Estimates for ideal, clean interfaces

Formula & Theory & Remark & Work of separation [J/m²] \\
\hline
TiTc(100) on top of CsBr(100) & surrogate r2SCAN+rVV10 & this method failed a lab check: work of separation & 0.62 \\
NbB(010) on top of GaSe(0001) [P6$_3$/mmc] & surrogate r2SCAN+rVV10 & this method failed a lab check: work of separation & 1.6 \\
Rh(110) on top of Ti$_2$AlN(10$\bar{1}$0) & surrogate r2SCAN+rVV10 & - & 3.42 \\
Nb$_5$Si$_3$(110) on top of Ca(111) & surrogate r2SCAN+rVV10 & - & 2.27 \\
Pnma Ru2Si(010) on Fm-3m K2O(110) & surrogate r2SCAN+rVV10 & this method failed a lab check: work of separation & 1.19 \\
SrO(100) on top of cubic ZrO$_2$(110) & surrogate r2SCAN+rVV10 & - & 0.97 \\
MgO(100) on top of Ca$_3$SnO(100) & surrogate r2SCAN+rVV10 & - & 0.44 \\
Nb$_2$Se(001) on top of TiC(100) & surrogate r2SCAN+rVV10 & - & 1.35 \\
TaSi$_2$(0001) on top of SrCuAs(0001) & surrogate r2SCAN+rVV10 & this method failed a lab check: work of separation & 1.08 \\
HgIn(01-12)/thallium hexachloroplatinate (100) stack & surrogate r2SCAN+rVV10 & this method failed a lab check: work of separation & 0.4 \\
PbF$_2$(110) on top of cubic C(111) & surrogate r2SCAN+rVV10 & - & 0.52 \\
Pnma Ca2Ge(100) on Immm Na2PtO2(001) & surrogate r2SCAN+rVV10 & - & 1.34 \\
Pm-3m NbRh3(110) on Fm-3m YP(100) & surrogate r2SCAN+rVV10 & - & 3 \\
TiGe$_2$(010) on top of Ni$_2$In$_3$(0001) & surrogate r2SCAN+rVV10 & - & 1.86 \\
C2/m MnPS3(001) on I-42m Cu2CdSiTe4(103) & surrogate r2SCAN+rVV10 & - & 0.2 \\
Fm-3m Na2Te(111) on P21/c Ba2Bi2O5(10-1) & surrogate r2SCAN+rVV10 & - & 0.49 \\
ThOS(001) on top of Ba$_2$Bi$_2$O$_5$(100) & surrogate r2SCAN+rVV10 & - & 0.69 \\
NiB(110) on top of Ni$_2$B(101) & surrogate r2SCAN+rVV10 & - & 4.23 \\
CaWO$_4$(001) on top of Cs$_2$TeBr$_6$(100) & surrogate r2SCAN+rVV10 & - & 0.24 \\
Ni$_3$S$_2$(10$\bar{1}$1) on top of LiI(110) & surrogate r2SCAN+rVV10 & this method failed a lab check: work of separation & 0.34 \\
Ti$_3$O(0001) on top of ε-GaSe(0001) & surrogate r2SCAN+rVV10 & this method failed a lab check: work of separation & 1.97 \\
Ti$_5$Si$_3$(0001) on top of KPrO$_2$(0001) & surrogate r2SCAN+rVV10 & this method failed a lab check: work of separation & 0.86 \\
RbNdS$_2$(0001) on top of hexagonal CdSe(0001)A & surrogate r2SCAN+rVV10 & - & 0.29 \\
Co$_2$MnSn(110) on top of NdMg$_2$(110) & surrogate r2SCAN+rVV10 & - & 2.64 \\
NiTe$_2$(0001) on top of HfC(100) & surrogate r2SCAN+rVV10 & - & 0.96 \\
TiGe$_2$(001) on top of Ru(10$\bar{1}$1) & surrogate r2SCAN+rVV10 & - & 4.84 \\
Ir(111) on top of GeSb$_2$Te$_4$(0001) & surrogate r2SCAN+rVV10 & this method failed a lab check: work of separation & 1.75 \\
CoSi(100) on top of ZnSe(110) & surrogate r2SCAN+rVV10 & this method failed a lab check: work of separation & 0.93 \\
Al-ended AlB$_2$(0001) (aluminium diboride type)–CuAu(101) interface & surrogate r2SCAN+rVV10 & this method has passed no lab check, and failed one on pairs that react & 2.88 \\
Co$_2$Si(101) on top of InP(111)A & surrogate r2SCAN+rVV10 & this method failed a lab check: work of separation & 2.63 \\
YB$_4$(100) on top of Ti$_2$InN(0001) & surrogate r2SCAN+rVV10 & - & 3.05 \\
LaPd$_3$(111) on top of RbErO$_2$(0001) & surrogate r2SCAN+rVV10 & this method failed a lab check: work of separation & 0.44 \\